Machine-learning estimates, not calculations

When substitutional Li on the Ga sublattice next to a Mg atom occupying a Ga site in zinc-blende GaAs (F-43m) is calculated with estimated HSE06, the stabilization energy of the pair in Li_Ga(-1) + Mg_Ga(-1) → Li_Ga–Mg_Ga(-2) is -0.13 eV.
When a complex of a lanthanum atom occupying a germanium site and an extra, interstitial nitrogen atom in rutile GeO2 is calculated with ML-predicted HSE06, the charge-conserving binding energy for La_Ge(-1) + N_i(+2) → La_Ge–N_i(+1) is 1.41 eV.
When Ti replacing a Zr atom beside Si on the O site in monoclinic ZrO2 is calculated with estimated HSE06, the energy gain upon Si_O(+4) + Ti_Zr(0) → Si_O–Ti_Zr(+4) is 1.35 eV.
We ran surrogate HSE06 on Re on the Zn sublattice and interstitial Fe on neighbouring sites in wurtzite ZnO (P63mc) and found that its Fermi-level-dependent binding energy at the conduction band's bottom is 0.34 eV.
We ran ML-estimated HSE06 on substitutional Na on the Ga site paired with a single Ca atom replacing Ga at nearest-neighbour distance in β-Ga2O3 and found that its binding energy (positive if they attract) (Ca_Ga(-1) + Na_Ga(0) → Ca_Ga–Na_Ga(-1)) is 0.64 eV.
When substitutional Al on the Si sublattice next to a Cr atom at an interstitial site in quartz (SiO2) (P3221) is calculated with ML-predicted HSE06, the binding energy, neutral complex from neutral partners is 4.93 eV.
When N on O's site next to Sc on Hf's site in monoclinic HfO2 is calculated with ML-HSE06, the energy released by the reaction N_O(-1) + Sc_Hf(-1) → N_O–Sc_Hf(-2) is -0.4 eV.
When Na at an interstitial site and a single Te atom replacing C side by side in 4H-SiC (P63mc) is calculated with ML-predicted HSE06, the binding energy associated with Te_C(0) + Na_i(+1) → Te_C–Na_i(+1) is 0.46 eV.